# Learned estimates of DFT results for real and hypothetical materials

With ML-r2SCAN+rVV10, we obtain for K5SnSbP2 [#62] a shear modulus of 10 GPa.
Calculations on Tl2Zn9Si2Te3O25 [#1] with ML-hybrid DFT (HSE06) yield an estimated band gap of 2.7 eV.